Learned estimates of DFT results for real and hypothetical materials (not first-principles results):

When NbRh4ZnGe2 (P4/mmm, no. 123) is calculated with ML-DFT-r2SCAN, the interband ε2 (1.5 eV) is 22.6.
When CaMgAu2Sb2 (Pm, no. 6) is calculated with ML-DFT-r2SCAN, the interband ε2 (1.5 eV) is 11.6.
We ran ML-DFT-r2SCAN on NbPd2Pt4 (C2/m, no. 12) and found that its interband ε2 (1.5 eV) is 46.2.
When LaPt2Mg2 (P4/nmm, no. 129) is calculated with ML-DFT-r2SCAN, the interband ε2 (1.5 eV) is 20.9.
We ran ML-DFT-r2SCAN on Y6NiRu (I4/mmm, no. 139) and found that its interband ε2 (1.5 eV) is 18.0.
When Ca5F4Sn (P4/mmm) is calculated with ML-DFT-r2SCAN, the interband ε2 (1.5 eV) is 3.94.
We ran ML-DFT-r2SCAN on Gd2BRh4C3N2 (I4/mmm, no. 139) and found that its interband ε2 (1.5 eV) is 14.1.
We ran ML-DFT-r2SCAN on Y2Hf4Ti3Nb3 (P4/mmm, no. 123) and found that its interband ε2 (1.5 eV) is 26.0.
When Mn3Nb4Mo2 (C2/m, no. 12) is calculated with ML-DFT-r2SCAN, the interband ε2 (1.5 eV) is 37.8.
When VOsPt2 (P4/mmm, no. 123) is calculated with ML-DFT-r2SCAN, the interband ε2 (1.5 eV) is 43.7.
We ran ML-DFT-r2SCAN on Dy3Ti2V3SnB13 (I2_12_12_1, no. 24) and found that its interband ε2 (1.5 eV) is 23.4.
We ran ML-DFT-r2SCAN on Hf4Mn3Au (I4/mmm, no. 139) and found that its interband ε2 (1.5 eV) is 22.3.
We ran ML-r²SCAN+rVV10 on GeTeS (P3m1, no. 156) and found that its interband ε2 (1.5 eV) is 11.2.
We ran ML-DFT-r2SCAN on MnCo2Si3 (Cmmm, no. 65) and found that its interband ε2 (1.5 eV) is 15.4.
When AlNb14Au (P4/mmm, no. 123) is calculated with ML-DFT-r2SCAN, the interband ε2 (1.5 eV) is 35.3.
We ran ML-DFT-r2SCAN on Ag4In2Zn (Pm, no. 6) and found that its interband ε2 (1.5 eV) is 24.3.